Machine-learning estimates, not calculations

Crystal & Space group & Case & Method & Remark & Result \\
\hline
CuAu-I ordered InGaAs2 & - & Ta_Ga substitution next to a zirconium atom occupying an indium site, an ordered alloy & ML-estimated HSE06 & - & energy lowering upon pairing, Ta_Ga(0) + Zr_In(+1) → Ta_Ga–Zr_In(+1) 0.1 eV \\
wurtzite GaN & P63mc & F occupying one N site in the first coordination shell of Lu at a site normally held by Ga & ML-HSE06 & - & stabilization energy of the pair in F_N(0) + Lu_Ga(0) → F_N–Lu_Ga(0) 0.73 eV \\
C & Fd-3m & Cr interstitial in the 0 charge state, diamond-cubic & estimated HSE06 & - & rate-limiting migration barrier 2.57 eV \\
ZrSiO4 & I41/amd & Fe substituting for Zr paired with a missing Zr atom & estimated HSE06 & shallow levels aren't counted & E_C − ε(+2/+1) 5.99 eV \\
LiTaO3 & R3c & 0 state of the Pd interstitial, rhombohedral & ML-predicted HSE06 & - & diffusion barrier 0.79 eV \\
Hf0.5Zr0.5O2 in hafnia's polar orthorhombic form, with Hf and Zr in alternate (001) planes & - & Li_Zr-Na_Hf complex & estimated HSE06 & shallow levels aren't counted & E(0/-1) − E_VBM 1.09 eV \\
wurtzite BeO & P63mc & C on Be's site next to Ca on Be's site & ML-predicted HSE06 & shallow levels aren't counted & location of ε(-2/-4) above the valence band edge 8.47 eV \\
wurtzite AlN & - & substitutional Ag on the Al site immediately neighbouring the Te-on-N substitution & ML-estimated HSE06 & - & pair binding energy (Ag_Al(-1) + Te_N(+1) → Ag_Al–Te_N(0)) 1.89 eV \\